KNaPb2Br6 (space group R3) was studied in ML-r2SCAN+rVV10, where its valence-band hole effective mass equals 0.77 m₀.